Estimates for ideal, clean interfaces

ML-estimated r²SCAN+rVV10 predicts that Sb(0001) [R-3m] with a NbTe2(20-1) [C2/m] overlayer has a work of separation W_sep of 0.34 J m-2. ML-estimated r²SCAN+rVV10 predicts that ScAlN2(110) [Pmc2_1] [wurtzite (10-10)] with a LaRhO3(100) [Pnma] overlayer has a work of separation W_sep of 1.9 J m-2. ML-estimated r²SCAN+rVV10 gives Tm2O2S(0001) [P-3m1] with a SnO2(100) [P4_2/mnm] overlayer a work of separation W_sep of 1.39 J m-2. ML-estimated r²SCAN+rVV10 predicts that Ni3Sn4(100) [C2/m] with a TaTe2(20-1) [C2/m] overlayer has a work of separation W_sep of 1.41 J m-2. ML-estimated r²SCAN+rVV10 gives Ag3PS4(100) [Pmn2_1] with a LaSb(100) [Fm-3m] overlayer (remark: this method failed a lab check: work of separation) a work of separation W_sep of 0.91 J m-2. ML-estimated r²SCAN+rVV10 gives Zr3Te(100) [I-4] with a TiRu(100) [Pm-3m] overlayer a work of separation W_sep of 4.04 J m-2. ML-estimated r²SCAN+rVV10 predicts that I41md NbP(001) on Fm-3m Mg2Sn(110) (remark: this method failed a lab check: work of separation) has a work of separation W_sep of 2.53 J m-2. ML-estimated r²SCAN+rVV10 predicts that RbSmS2(11-20) [R-3m] with a TaIr3(100) [Pm-3m] overlayer (remark: this method failed a lab check: work of separation) has a work of separation W_sep of 2.08 J m-2. ML-estimated r²SCAN+rVV10 predicts that BN(0001) [P6_3/mmc] with a NiSb(10-11) [P6_3/mmc] overlayer (remark: this method failed a lab check: work of separation) has a work of separation W_sep of 0.59 J m-2. ML-estimated r²SCAN+rVV10 predicts that AgGaSe2(110) [I-42d] with a MnSb(10-11) [P6_3/mmc] overlayer (remark: this method failed a lab check: work of separation) has a work of separation W_sep of 0.96 J m-2. ML-estimated r²SCAN+rVV10 predicts that CuPN2(110) [I-42d] with a V2GaC(0001) [P6_3/mmc] overlayer (remark: this method failed a lab check: work of separation) has a work of separation W_sep of 4.04 J m-2. ML-estimated r²SCAN+rVV10 predicts that SnF4(001) [I4/mmm] with a Nb2B3(010) [Cmcm] overlayer (remark: this method failed a lab check: work of separation) has a work of separation W_sep of 2.66 J m-2. ML-estimated r²SCAN+rVV10 predicts that PtCoO2(0001) [R-3m] with a NiSi2(110) [Fm-3m] overlayer has a work of separation W_sep of 5.55 J m-2. ML-estimated r²SCAN+rVV10 predicts that YGe(111) [Cmcm] with a Co(10-11) [P6_3/mmc] overlayer has a work of separation W_sep of 2.93 J m-2. ML-estimated r²SCAN+rVV10 gives BaF2(110) [Fm-3m] with a Ca3PN(100) [Pm-3m] overlayer a work of separation W_sep of 0.86 J m-2. ML-estimated r²SCAN+rVV10 predicts that Al(111) [Fm-3m] with a Ta5Si3(101) [I4/mcm] overlayer has a work of separation W_sep of 3.15 J m-2.